All results below come from a machine-learned surrogate that estimates what the named method would give; none is a calculation or measurement. Some random noise has been added.

Going by ML-estimated r²SCAN, the interface segregation energy (referenced to the dopant inside the semiconductor, negative if the best interface site attracts it) for Sb on the Si sublattice located at the Si(100)/Er2Pt boundary (remark: an idealized interface) should be -1.0 eV.
With exchange and correlation described by ML-estimated r²SCAN, the segregation energy (minimum dopant energy over interface sites minus its energy within the semiconductor) for Sn at a site normally held by Si at the junction of Ba0.8La0.2O1.1 and Si(100) (remark: an idealized interface; a learned potential made the glass) is -0.6 eV.
If you need the dopant segregation energy (positive if the dopant prefers the semiconductor interior to every interface site) for an extra Li atom between lattice sites at an interface site in the IrSn/Ge(100) stack (remark: an idealized interface), ML-estimated r²SCAN gives -1.1 eV.
When one Mn atom in an interstitial position at the interface of Si(100) with an overlayer of GdSi2 (ThSi2 type) (remark: an idealized interface) is treated with ML-estimated r²SCAN, the dopant segregation energy is -3.0 eV.
The bulk-to-interface transfer energy (dopant energy at the best interface site minus that in the semiconductor) obtained with ML-estimated r²SCAN for interstitial Mn at the interface that SiGe(100) forms with Si0.6Ca0.4O1.16N0.29 (remark: an idealized interface; a learned potential made the glass) is 0.0 eV.
ML-estimated r²SCAN puts the best-site segregation energy for Mo at an interstitial site at the interface between TaGe2 and Ge(111) (remark: an idealized interface) at about -4.1 eV.
In ML-estimated r²SCAN, the interface segregation energy (referenced to the dopant inside the semiconductor, negative if the best interface site attracts it) associated with the Mo interstitial at the interface between NbNi3 and Si(111) (remark: an idealized interface) is about -2.2 eV.
System: interstitial Ag at the LaSn3/Si(110) interface (remark: an idealized interface); functional: ML-estimated r²SCAN; interfacial segregation energy (energy at the preferred interface site, taking the semiconductor interior as zero): -3.1 eV.
ML-estimated r²SCAN | interstitial Fe at the boundary between SiGe(100) and a film of Re (remark: an idealized interface) | segregation energy per dopant atom | -2.82 eV
